Surrogate-model predictions

zircon-type HfO4Si, Ru interstitial migration, neutral by ML-predicted r²SCAN => migration barrier 0.97 eV
HfO4Zr (space group Pc), K at an interstitial site paired with Sc incorporated on the Hf sublattice (K_i–Sc_Hf), modeled as an ordered alloy by ML-estimated HSE (remark: shallow levels aren't counted) => transition level above valence band (0/-2) 5.49 eV
zinc-blende CdTe (space group F-43m), W on Cd's site next to a vacancy of Te by surrogate HSE (remark: shallow levels aren't counted) => transition level below conduction band (+2/0) 0.49 eV
rutile O2Sn, vacancy-assisted diffusion of substitutional I on O sites, +3 charge state by estimated r²SCAN => migration barrier 2.45 eV
tungstenite (S2W) (space group P6_3/mmc), O incorporated on the S sublattice paired with Al incorporated on the W sublattice (O_S–Al_W) by ML-HSE => binding energy (positive if they attract) (Al_W(-1) + O_S(0) → Al_W–O_S(-1)) 0.43 eV
zircon-type O4SiZr, Se interstitial migration, neutral by estimated HSE => migration barrier 0.35 eV
quartz (O2Si) (space group P3_221), Te incorporated on the O sublattice paired with Se incorporated on the O sublattice (Te_O–Se_O) by estimated HSE => binding energy (positive if they attract) (Se_O(0) + Te_O(-1) → Se_O–Te_O(-1)) 0.66 eV
wurtzite GaN (space group P6_3mc), C at an interstitial site paired with B incorporated on the Ga sublattice (C_i–B_Ga) by estimated HSE (remark: shallow levels aren't counted) => transition level above valence band (0/-1) 3.11 eV
cubic diamond (C), K at an interstitial site paired with substitutional Pd (K_i–Pd_C) by ML-HSE => binding energy (positive if they attract) (Fermi level at the valence band's top) -0.26 eV
monoclinic ZrO2 (space group P21/c), Al on Zr's site next to interstitial O by ML-HSE (remark: shallow levels aren't counted) => transition level above valence band (+1/0) 1.45 eV
bcc W, vacancy-assisted diffusion of substitutional S on W sites by ML-estimated r²SCAN => migration barrier 1.87 eV
MgO (space group Fm-3m), Sb migration by the interstitial mechanism, rock-salt, charge +3 by ML-HSE => migration barrier 2.12 eV
zinc-blende GeSi, Cu at an interstitial site paired with Sb incorporated on the Si sublattice (Cu_i–Sb_Si), modeled as an ordered alloy by surrogate HSE => binding energy (positive if they attract) (Fermi level at mid-gap) -0.25 eV
HfO2 (space group Pca21), Sc on Hf's site next to interstitial Na by ML-HSE => binding energy (positive if they attract) (between neutral defects) 5.44 eV
c-BN, Nb incorporated on the B sublattice paired with As incorporated on the N sublattice (Nb_B–As_N) by ML-HSE => binding energy (positive if they attract) (As_N(0) + Nb_B(-1) → As_N–Nb_B(-1)) 1.03 eV
cubic CeO2, Ni at an interstitial site paired with W incorporated on the Ce sublattice (Ni_i–W_Ce) by surrogate HSE => binding energy (positive if they attract) (W_Ce(+2) + Ni_i(+1) → W_Ce–Ni_i(+3)) 0.33 eV
2H-Se2W, Fe at an interstitial site paired with Cl incorporated on the Se sublattice (Fe_i–Cl_Se) by surrogate HSE => binding energy (positive if they attract) (Cl_Se(0) + Fe_i(0) → Cl_Se–Fe_i(0)) 0.36 eV
α-Al2O3 (space group R-3c), Be on Al's site next to Fe on Al's site by estimated HSE => binding energy (positive if they attract) (Be_Al(0) + Fe_Al(0) → Be_Al–Fe_Al(0)) 0.75 eV
zinc-blende SZn, Co interstitial migration, -1 charge state by ML-predicted r²SCAN => migration barrier 0.71 eV
molybdenite (MoS2) (space group P6_3/mmc), Ca incorporated on the Mo sublattice paired with Br incorporated on the S sublattice (Ca_Mo–Br_S) by ML-estimated HSE => binding energy (positive if they attract) (Br_S(+1) + Ca_Mo(-1) → Br_S–Ca_Mo(0)) 0.88 eV
rutile GeO2, Mn interstitial migration, +3 charge state by estimated r²SCAN => migration barrier 0.88 eV
c-Si, Na at an interstitial site paired with substitutional Ru (Na_i–Ru_Si) by ML-HSE => binding energy (positive if they attract) (Ru_Si(0) + Na_i(+1) → Ru_Si–Na_i(+1)) 0.34 eV
rutile O2Ti, Ru interstitial migration, +3 charge state by ML-r²SCAN => migration barrier 2.11 eV
α-Ge, Ge self-interstitial paired with substitutional Mg (Ge_i–Mg_Ge) by ML-HSE => binding energy (positive if they attract) (between neutral defects) 2.87 eV